Machine-learning estimates, not calculations

Q: What does ML-r2SCAN+rVV10 give for SrMg2N2(0001) with a PrHg(111) overlayer (remark: this method failed a lab check: work of separation)?
A: The ideal work of separation (W_sep) is 1.34 J/m^2.

Task: estimate the ML-r2SCAN+rVV10 result for Mo3Ga(100) with a V3Sn(100) overlayer.
Answer: ideal work of separation (W_sep) 5.31 J/m^2

Task: estimate the ML-r2SCAN+rVV10 result for R-3m NaYS2(0001) on P63mc ZnS(0001)B.
Answer: ideal work of separation (W_sep) 0.39 J/m^2

Task: estimate the ML-r2SCAN+rVV10 result for NdOBr(001) with a Zr2InN(0001) overlayer (remark: this method failed a lab check: work of separation).
Answer: ideal work of separation (W_sep) 0.85 J/m^2

Q: What does ML-r2SCAN+rVV10 give for TaAs2(20-1) with a Zr(0001) overlayer?
A: The ideal work of separation (W_sep) is 3.93 J/m^2.

Q: What does ML-r2SCAN+rVV10 give for B6As(01-12) with an Ir2Si(001) overlayer (remark: this method failed a lab check: work of separation)?
A: The ideal work of separation (W_sep) is 3.05 J/m^2.

Q: What does ML-r2SCAN+rVV10 give for LaPt2(110) with a LaPb3(110) overlayer?
A: The ideal work of separation (W_sep) is 1.94 J/m^2.

Q: What does ML-r2SCAN+rVV10 give for RuIn3(101) with an YN(100) overlayer?
A: The ideal work of separation (W_sep) is 1.21 J/m^2.

Q: What does ML-r2SCAN+rVV10 give for ZnGeO3(0001) with a Na2Se(111) overlayer?
A: The ideal work of separation (W_sep) is 1.48 J/m^2.

Q: What does ML-r2SCAN+rVV10 give for Pm-3m MgAu(111) on P4/nmm BiOI(001) (remark: this method failed a lab check: work of separation)?
A: The ideal work of separation (W_sep) is 0.53 J/m^2.

Q: What does ML-r2SCAN+rVV10 give for P63/mmc Tl(10-11) on Pa-3 ZnSe2(110) (remark: this method failed a lab check: work of separation)?
A: The ideal work of separation (W_sep) is 1.12 J/m^2.

Q: What does ML-r2SCAN+rVV10 give for Sr4As2O(001) with a WSi2(001) overlayer (remark: this method failed a lab check: work of separation)?
A: The ideal work of separation (W_sep) is 1.19 J/m^2.

Q: What does ML-r2SCAN+rVV10 give for Cu2CdSiTe4(001) with a Ti4O5(100) overlayer (remark: this method failed a lab check: work of separation)?
A: The ideal work of separation (W_sep) is 1.28 J/m^2.

Task: estimate the ML-r2SCAN+rVV10 result for TaRu(110) with a Ta3B2(100) overlayer.
Answer: ideal work of separation (W_sep) 5.25 J/m^2

Q: What does ML-r2SCAN+rVV10 give for Cr3C(010) with a ThIr5(0001) overlayer?
A: The ideal work of separation (W_sep) is 6.81 J/m^2.

Q: What does ML-r2SCAN+rVV10 give for Cu2CdSiSe4(010) with a Mg(0001) overlayer (remark: this method failed a lab check: work of separation)?
A: The ideal work of separation (W_sep) is 0.59 J/m^2.

Q: What does ML-r2SCAN+rVV10 give for Ba2ZnN2(110) with a monoclinic MoO2(10-1) overlayer (remark: this method failed a lab check: work of separation)?
A: The ideal work of separation (W_sep) is 1.16 J/m^2.

Task: estimate the ML-r2SCAN+rVV10 result for Cmcm ScSi(010) on P-3m1 MgCl2(0001) (remark: this method failed a lab check: work of separation).
Answer: ideal work of separation (W_sep) 0.28 J/m^2

Task: estimate the ML-r2SCAN+rVV10 result for Pnma NaMgF3(010) on F-43m AlP(110).
Answer: ideal work of separation (W_sep) 0.75 J/m^2

Q: What does ML-r2SCAN+rVV10 give for Pnma ZrPtGe(001) on I-42d MgGeP2(110) (remark: this method failed a lab check: work of separation)?
A: The ideal work of separation (W_sep) is 1.82 J/m^2.

Q: What does ML-r2SCAN+rVV10 give for CuMnAs(100) with an YZn(110) overlayer?
A: The ideal work of separation (W_sep) is 2.3 J/m^2.

Q: What does ML-r2SCAN+rVV10 give for PdS(001) with a NbB(010) overlayer (remark: this method failed a lab check: work of separation)?
A: The ideal work of separation (W_sep) is 4.05 J/m^2.

Task: estimate the ML-r2SCAN+rVV10 result for ThTe(110) with a ZrMo2(110) overlayer.
Answer: ideal work of separation (W_sep) 2.9 J/m^2

Q: What does ML-r2SCAN+rVV10 give for ZrSiS(001) with a Ti3AlN(100) overlayer?
A: The ideal work of separation (W_sep) is 2.04 J/m^2.

Task: estimate the ML-r2SCAN+rVV10 result for LaRh2(111) with a Cr3C2(001) overlayer.
Answer: ideal work of separation (W_sep) 3.11 J/m^2

Task: estimate the ML-r2SCAN+rVV10 result for Xe(111) with a SrMg2Bi2(10-11) overlayer.
Answer: ideal work of separation (W_sep) 0.16 J/m^2

Task: estimate the ML-r2SCAN+rVV10 result for GdSb(100) with an AuSn4(010) overlayer.
Answer: ideal work of separation (W_sep) 1.22 J/m^2

Q: What does ML-r2SCAN+rVV10 give for Zr3GeO8(001) with a TiRe(100) overlayer (remark: this method failed a lab check: work of separation)?
A: The ideal work of separation (W_sep) is 2.87 J/m^2.

Q: What does ML-r2SCAN+rVV10 give for ZrS3(001) with a Pr2O2Te(103) overlayer?
A: The ideal work of separation (W_sep) is 0.54 J/m^2.

Q: What does ML-r2SCAN+rVV10 give for bcc W(110) with a ZrTe(10-10) overlayer?
A: The ideal work of separation (W_sep) is 1.83 J/m^2.

Task: estimate the ML-r2SCAN+rVV10 result for RbErO2(0001) with a Pt(111) overlayer (remark: this method failed a lab check: work of separation).
Answer: ideal work of separation (W_sep) 0.61 J/m^2

Task: estimate the ML-r2SCAN+rVV10 result for cubic PbTiO3(110) with a Sr2Nb2O7(010) overlayer.
Answer: ideal work of separation (W_sep) 1.1 J/m^2